# Learned estimates of DFT results for possibly hypothetical materials (not first-principles results)

Formula  Space group  Theory  Phonon free energy at 200 K [meV per atom]
RbWO(PO4)Cl  P4/nmm  ML-r2SCAN+U  55
YCu2Sn  P63/mmc  ML-r2SCAN  -5
BaCuSeF  Cmme  ML-r2SCAN  -7
Ag2BiScSe4  P2/m  ML-r2SCAN  -20
GaSb2Se3  P-3m1  ML-r2SCAN+rVV10  -13
Sr4Ni6F19  I23  ML-r2SCAN  31
BeMnSc2O6  P21/c  ML-r2SCAN+U  75
In3PtO7  Cmcm  ML-r2SCAN  49